{"compound": "amorphous C46H25Si19N10 at 2.450 g/cm³", "method": "ML-r2SCAN+rVV10", "remark": "a learned potential made the glass", "E_form [eV atom⁻¹]": 0.0}
{"compound": "glassy In–S (16 at.% In and 84 at.% S)", "method": "ML-r2SCAN+rVV10", "remark": "a learned potential made the glass", "E_form [eV atom⁻¹]": -0.2}
{"compound": "amorphous Si82Li10B8 oxide", "method": "ML-r2SCAN+rVV10", "remark": "a learned potential made the glass", "E_form [eV atom⁻¹]": -2.9}
{"compound": "glassy Si0.56K0.36P0.08Ox", "method": "ML-r2SCAN+rVV10", "remark": "a learned potential made the glass", "E_form [eV atom⁻¹]": -2.8}
{"compound": "amorphous Sn11Se89", "method": "ML-r2SCAN+rVV10", "remark": "a learned potential made the glass", "E_form [eV atom⁻¹]": 0.0}
{"compound": "glassy Al0.66Sr0.18Hf0.16Ox", "method": "ML-r2SCAN+rVV10", "remark": "a learned potential made the glass", "E_form [eV atom⁻¹]": -3.4}
{"compound": "amorphous Si65P17Co10La8 oxide", "method": "ML-r2SCAN+rVV10", "remark": "a learned potential made the glass", "E_form [eV atom⁻¹]": -2.8}
{"compound": "glassy Si0.47Y0.34B0.12Na0.07Ox", "method": "ML-r2SCAN+rVV10", "remark": "a learned potential made the glass", "E_form [eV atom⁻¹]": -3.2}
{"compound": "amorphous Si69Ni21B10 oxynitride with 32% N", "method": "ML-r2SCAN+rVV10", "remark": "a learned potential made the glass", "E_form [eV atom⁻¹]": -2.1}
{"compound": "glassy Ge0.62Y0.24Li0.14Ox", "method": "ML-r2SCAN+rVV10", "remark": "a learned potential made the glass", "E_form [eV atom⁻¹]": -2.3}
{"compound": "glassy B3H (density 1.725 g/cm³)", "method": "ML-r2SCAN+rVV10", "remark": "a learned potential made the glass", "E_form [eV atom⁻¹]": 0.1}
{"compound": "amorphous In63Mg21Hf16 oxide", "method": "ML-r2SCAN+rVV10", "remark": "a learned potential made the glass", "E_form [eV atom⁻¹]": -2.3}
{"compound": "glassy As–O (11 at.% As and 89 at.% O)", "method": "ML-r2SCAN+rVV10", "remark": "a learned potential made the glass", "E_form [eV atom⁻¹]": -1.3}
{"compound": "glassy Ge–As–Se (23 at.% Ge, 44 at.% As and 33 at.% Se)", "method": "ML-r2SCAN+rVV10", "remark": "a learned potential made the glass", "E_form [eV atom⁻¹]": 0.0}
{"compound": "glassy Nb–Sb–Te (15 at.% Nb, 17 at.% Sb and 68 at.% Te)", "method": "ML-r2SCAN+rVV10", "remark": "a learned potential made the glass", "E_form [eV atom⁻¹]": -0.1}
{"compound": "glassy B0.48Al0.31Zr0.21Ox", "method": "ML-r2SCAN+rVV10", "remark": "a learned potential made the glass", "E_form [eV atom⁻¹]": -3.0}
{"compound": "amorphous Se31Ga26Zn25Al18 oxide", "method": "ML-r2SCAN+rVV10", "remark": "a learned potential made the glass", "E_form [eV atom⁻¹]": -1.9}
{"compound": "glassy HfBOx (Hf:B = 83:17)", "method": "ML-r2SCAN+rVV10", "remark": "a learned potential made the glass", "E_form [eV atom⁻¹]": -3.6}
{"compound": "glassy W0.61Pb0.3Si0.09Ox", "method": "ML-r2SCAN+rVV10", "remark": "a learned potential made the glass", "E_form [eV atom⁻¹]": -2.2}
{"compound": "glassy Sn–Ge–Se (17 at.% Sn, 13 at.% Ge and 70 at.% Se)", "method": "ML-r2SCAN+rVV10", "remark": "a learned potential made the glass", "E_form [eV atom⁻¹]": -0.2}
{"compound": "amorphous In68Sn24Ge8 oxide", "method": "ML-r2SCAN+rVV10", "remark": "a learned potential made the glass", "E_form [eV atom⁻¹]": -1.8}
{"compound": "glassy Si-La-Zr-O-N (cation ratio Si:La:Zr = 53:42:5, N/(N+O) = 0.62)", "method": "ML-r2SCAN+rVV10", "remark": "a learned potential made the glass", "E_form [eV atom⁻¹]": -2.2}
{"compound": "amorphous Si77N23 at 2.285 g/cm³", "method": "ML-r2SCAN+rVV10", "remark": "a learned potential made the glass", "E_form [eV atom⁻¹]": -0.2}
{"compound": "glassy Hf0.52Ti0.38Lu0.1Ox", "method": "ML-r2SCAN+rVV10", "remark": "a learned potential made the glass", "E_form [eV atom⁻¹]": -3.6}
{"compound": "glassy Zn-Al-O-N (cation ratio Zn:Al = 81:19, N/(N+O) = 0.26)", "method": "ML-r2SCAN+rVV10", "remark": "a learned potential made the glass", "E_form [eV atom⁻¹]": -1.5}
{"compound": "glassy Si-Al-Zr-O-N (cation ratio Si:Al:Zr = 50:40:10, N/(N+O) = 0.52)", "method": "ML-r2SCAN+rVV10", "remark": "a learned potential made the glass", "E_form [eV atom⁻¹]": -2.1}
{"compound": "melt-quenched amorphous Fe–Ti–B (89 at.% Fe, 2 at.% Ti and 9 at.% B)", "method": "ML-r2SCAN", "remark": "a learned potential made the glass", "E_form [eV atom⁻¹]": 0.1}
{"compound": "glassy Al-Si-Ba-O-N (cation ratio Al:Si:Ba = 75:16:9, N/(N+O) = 0.39)", "method": "ML-r2SCAN+rVV10", "remark": "a learned potential made the glass", "E_form [eV atom⁻¹]": -2.4}
{"compound": "glassy Al0.42Hf0.21La0.2K0.17Ox", "method": "ML-r2SCAN+rVV10", "remark": "a learned potential made the glass", "E_form [eV atom⁻¹]": -3.4}
{"compound": "glassy Hf0.54Mg0.35Ti0.08Si0.03Ox", "method": "ML-r2SCAN+rVV10", "remark": "a learned potential made the glass", "E_form [eV atom⁻¹]": -3.5}
{"compound": "glassy HfMgOx (Hf:Mg = 76:24)", "method": "ML-r2SCAN+rVV10", "remark": "a learned potential made the glass", "E_form [eV atom⁻¹]": -3.6}
{"compound": "glassy La0.56Si0.28Sr0.16Ox", "method": "ML-r2SCAN+rVV10", "remark": "a learned potential made the glass", "E_form [eV atom⁻¹]": -3.5}